{"formula": "Ag2ZnSiSe4", "sg": "C2/c", "case": "Ag migration by the vacancy mechanism, charge: 1, path: the easiest", "xc": "ML-HSE06 on a learned potential's paths", "migration barrier [eV]": 0.4}
{"formula": "CaZn4Se5", "sg": "R3m", "case": "interstitial Se diffusion, path: the easiest", "xc": "ML-HSE06 on a learned potential's paths", "migration barrier [eV]": 0.4}